Machine-learning estimates, not calculations

[ML-HSE06] bulk 2H-MoS2, complex of boron replacing a molybdenum atom and selenium substituting for sulfur: binding energy, neutral complex from neutral partners = 0.21 eV
[ML-predicted HSE06] α-GaN, F on N's site next to Ta on Ga's site: charge-neutral pair binding energy = 0.97 eV
[surrogate r2SCAN] BeO, Ta(i) [+5], wurtzite: activation energy for migration = 2.77 eV
[ML-predicted HSE06] InGaZnO4 [P2/m], first-neighbour pair formed by Y substituting for In and Sn on the Ga sublattice, an ordered alloy: equilibrium binding energy at the valence band's top = 0 eV
[estimated HSE06] h-BN, Cl_N-O_N pair: binding energy (positive if they attract) (Cl_N(0) + O_N(+1) → Cl_N–O_N(+1)) = 0.66 eV
[estimated HSE06] wurtzite ZnO [P63mc], Nb on the Zn sublattice and one H atom in an interstitial position on neighbouring sites: binding energy (positive if they attract) (Nb_Zn(+1) + H_i(+1) → Nb_Zn–H_i(+2)) = -0.43 eV
[ML-predicted HSE06] zircon-type HfSiO4, substitutional S on the O site adjacent to C substituting for Hf: complex binding energy, C_Hf(0) + S_O(+4) → C_Hf–S_O(+4) = 4.07 eV
[estimated HSE06] 3C-SiC [F-43m], N on C's site next to S on C's site (remark: shallow levels aren't counted): ε(+2/+1) − E_V = 1.86 eV
[surrogate HSE06] alpha-Al2O3 [R-3c], As substituting for O next to a vacant Al site (remark: shallow levels aren't counted): +1/0 charge-state transition energy above the VBM = 2.64 eV
[ML-HSE06] zinc-blende ZnTe, extra, interstitial chromium atom beside a chlorine atom occupying a tellurium site: reaction energy gain for Cl_Te(+1) + Cr_i(+1) → Cl_Te–Cr_i(+2) = -0.03 eV
[ML-HSE06] antiferrodistortive SrTiO3, nearest-neighbour configuration of Se at a site normally held by O and a single F atom replacing O: E_B (neutral) = 0.03 eV
[estimated HSE06] CuAu-type InGaAs2, C_In-Cr_i complex, an ordered alloy (remark: shallow levels aren't counted): +2/+1 ionization level above the VBM = 0.33 eV
[ML-estimated r2SCAN] ZrO2 [P21/c], Ge migration by the interstitial mechanism, monoclinic, charge -2: migration barrier = 1.86 eV
[surrogate HSE06] m-HfO2, B-on-Hf substitution directly beside W substituting for Hf (remark: shallow levels aren't counted): energy of the 0/-1 transition below the conduction band bottom = 1.8 eV
[ML-estimated HSE06] fluorite CaF2, interstitial F as a nearest neighbour of Cd on the Ca sublattice: neutral binding energy = 0.3 eV
[estimated HSE06] wurtzite AlN [P63mc], As on N's site next to Be on Al's site: reaction energy gain for As_N(+3) + Be_Al(0) + h⁺ → As_N–Be_Al(+4) = 3.08 eV
[ML-estimated HSE06] diamond cubic Si [Fd-3m], B_Si-N_i complex: neutral complex dissociation energy = 1.73 eV
[estimated HSE06] rutile TiO2, nearest-neighbour configuration of S substituting for O and the Ti vacancy (remark: shallow levels aren't counted): transition level above valence band (+4/+2) = 1.48 eV
[estimated HSE06] rutile GeO2 [P42/mnm], Al_Ge-Ti_Ge complex (remark: shallow levels aren't counted): transition level above valence band (0/-1) = 0.28 eV
[surrogate HSE06] zinc-blende GaP, Re on Ga's site next to Sn on Ga's site (remark: shallow levels aren't counted): +2/+1 ionization level above the VBM = 0.64 eV
[ML-predicted HSE06] HfZrO4 [Pc], copper on the hafnium site next to gallium on the hafnium site, an ordered alloy (remark: shallow levels aren't counted): +1/0 level relative to the VBM = 0.53 eV
[estimated HSE06] bixbyite In2O3, Na on In's site next to interstitial C: stabilization energy of the pair in Na_In(-2) + C_i(+4) → Na_In–C_i(+2) = 4.56 eV
[surrogate HSE06] zinc-blende AlAs [F-43m], W on Al's site next to interstitial Cl: energy released by the reaction W_Al(0) + Cl_i(-1) → W_Al–Cl_i(-1) = 0.83 eV
[ML-HSE06] zinc-blende SiGe [F-43m], single Al atom replacing Ge as a nearest neighbour of one Ga atom in place of a host Si atom, an ordered alloy: energy lowering upon pairing, Al_Ge(-1) + Ga_Si(-1) + h⁺ → Al_Ge–Ga_Si(-1) = -0.18 eV
[surrogate HSE06] cubic CdTe, Ag on Cd's site next to P on Te's site: association energy for Ag_Cd(-1) + P_Te(-1) → Ag_Cd–P_Te(-2) = -0.32 eV
[ML-estimated HSE06] bulk 2H-WS2, O substituting for S beside Na in place of one W atom (remark: shallow levels aren't counted): transition level for -1/-2 relative to the VBM = 0.75 eV
[ML-estimated HSE06] hexagonal La2O3 [P-3m1], Ti_La-F_i complex (remark: shallow levels aren't counted): position of the 0/-1 level above the VBM = 4.03 eV
[ML-predicted HSE06] β-Si3N4, complex of Si at a site normally held by N and the Sn_Si substitutional defect at nearest-neighbour separation: neutral complex dissociation energy = 1.7 eV
[ML-HSE06] quartz (SiO2) [P3221], first-neighbour pair formed by substitutional Sc on the Si site and interstitial F (remark: shallow levels aren't counted): 0/-1 ionization level above the VBM = 2.11 eV
[ML-estimated r2SCAN] bulk 2H-WSe2, interstitial Si atom in charge state 0: migration barrier = 0.96 eV
[ML-estimated HSE06] zinc-blende ZnSe [F-43m], V_Zn defect as a nearest neighbour of a single W atom replacing Zn: binding energy at E_F = the conduction band's bottom = 0.08 eV
[ML-predicted HSE06] diamond, La_C-Cr_i pair: binding energy for E_F pinned at the valence band's top = 1.1 eV